A fitted model's guesses for real and hypothetical materials:

Compound; Symmetry; System; Theory; Remark; Result
amorphous Ge-Sb (46 at.% Sb, balance Ge); -; -; ML-r2SCAN+rVV10; a learned potential made the glass; formation energy 0.17 eV per atom
Bi(0001)/monolayer ZrS2; -; -; ML-r2SCAN+rVV10 with HSE06 band edges; this method failed a lab check; Schottky barrier to the conduction band 0.25 eV
AlGaN (Al content 43.75%)/InAlN (In content 18.75%), coherently strained to (0001)-oriented AlN; -; -; ML-HSE06 + SOC; this method failed a lab check; barrier height for holes going from the first layer to the second layer -0.09 eV
monoclinic ordered SrSe0.2S0.8; C2/m, #12; Sr vacancy, in the growth that favours it most; ML-r2SCAN with HSE06 band edges; further charges may be stable; defect formation energy at mid-gap 1.30 eV
monoclinic LiLu2CuSe4; Pm, #6; at 300 K; ML-r²SCAN; -; κL (isotopically pure) 2.28 W m-1 K-1
Y4Nb2SiN5; C2; -; ML-r²SCAN; -; resistivity ρ at 300 K 85 μΩ-cm
La0.5Y0.5ScO3/K0.5Ag0.5TaO3, coherently strained to (001)-oriented LaScO3; -; -; an ML model of a dielectric-dependent hybrid + SOC; this method failed a lab check; barrier height for holes going from the first layer to the second layer -0.29 eV
monoclinic Dy2Ni5Bi5Sb3; P2_1/c, #14; -; ML-r²SCAN; -; bulk elastic modulus 86 GPa
Zn(10-10)/monolayer SnSe2; -; -; ML-r2SCAN+rVV10; -; ideal work of separation (unrelaxed) 0.64 J m⁻²
rhombohedral Mg3Si6P8; R3, #146; -; ML-r²SCAN; -; mean linear CTE at 300 K 4.4 ×10⁻⁶ K⁻¹
K3Au7; Cmmm; (041) surface; ML-r²SCAN; -; Ead of O using r²SCAN 1.01 eV
orthorhombic GdZr2N4; Pnma, #62; neutral N vacancy, N-rich; ML-r²SCAN; -; defect formation enthalpy ΔHf -0.44 eV
amorphous SiO2/HfO2 with an oxide layer of 75% Ti and 25% Gd; -; -; ML-r²SCAN; "a learned potential made the glass; this method failed a lab check; the HfO2 is largely crystalline"; shift in threshold voltage -0.142 V
interface between HfRu and SiGe(100); -; -; ML-r2SCAN with HSE06 band edges; this method failed a lab check; Schottky barrier to the conduction band 0.55 eV
monoclinic Sr4Sm4Ga2O13; P2_1/c, #14; -; ML-r2SCAN0; without LO-TO splitting; highest-frequency Γ mode without LO–TO splitting 743 cm-1
monoclinic CrIr2Te4; C2/m, #12; -; ML-r²SCAN; without LO-TO splitting; highest-frequency Γ mode without LO–TO splitting 204 cm-1
ZnF2(100) [P4_2/mnm]/AgAlSe2(110) [I-42d] heterojunction; -; -; ML-r2SCAN+rVV10 with HSE06 band edges; -; barrier height for holes going from the film to the substrate -3.97 eV
amorphous magnesium aluminum oxide (Mg0.69Al0.31O1.155); -; -; ML-r2SCAN with HSE06's shift; "a learned potential made the glass; this method failed a lab check"; predicted optical band gap (Tauc) 4.51 eV
MgSiN2(100) [Pna2_1] with a Sb(0001) [R-3m] overlayer; -; -; ML-r2SCAN+rVV10; this method failed a lab check; W_sep 0.62 J m⁻²
Ti with P in solid solution (650 K); -; -; ML-r²SCAN; -; Gibbs energy of GB segregation -0.67 eV
orthorhombic CaCu2TeSe; Pnma, #62; -; ML-DD-RSH-CAM with spin-orbit coupling; -; predicted energy band gap 1.70 eV
Co5Nb2Se12; C2/m; Co migration by the interstitial mechanism, charge: 3, path: the easiest; ML-HSE06 on a learned potential's paths; -; diffusion barrier 1.04 eV
PtTe2/monolayer GaSe; -; -; ML-r2SCAN+rVV10; -; ideal work of separation (unrelaxed) 0.24 J m⁻²
amorphous Se-Te-Si (33 at.% Te and 23 at.% Si, balance Se); -; -; ML-r2SCAN+rVV10; a learned potential made the glass; formation energy -0.19 eV per atom
triclinic KHg2F8; P-1, #2; -; ML-r²SCAN; -; modulus of elasticity in shear 8.9 GPa
Ni2In on α-Ga2O3(11-20); -; -; ML-r²SCAN; -; areal energy density of the interface 0.91 J m⁻²
Bi(0001)/monolayer PdS2; -; -; ML-r2SCAN+rVV10; -; ideal work of separation (unrelaxed) 0.35 J m⁻²
BaTe3(100) [P-42_1m] with a Sr3SnO(110) [Pm-3m] overlayer; -; -; ML-r2SCAN+rVV10; this method failed a lab check; W_sep 1.37 J m⁻²
KSbO3/SrGeO3, coherently strained to (001)-oriented LaGaO3; -; -; an ML model of a dielectric-dependent hybrid + SOC; this method failed a lab check; barrier height for holes going from the first layer to the second layer -0.59 eV
AlGaAs (Al content 50%)/GaAsSb (Sb content 25%), coherently strained to (001)-oriented In0.125Ga0.875As; -; -; ML-HSE06 + SOC; this method failed a lab check; barrier height for holes going from the first layer to the second layer -0.60 eV
NiAl(110)/monolayer SnSe; -; -; ML-r2SCAN+rVV10 with HSE06 band edges; this method failed a lab check; Schottky barrier to the conduction band 0.80 eV
amorphous zinc indium bismuth tin oxide (Zn0.34In0.32Bi0.26Sn0.08O1.37); -; -; ML-r2SCAN+rVV10; a learned potential made the glass; density 7.10 g/cm3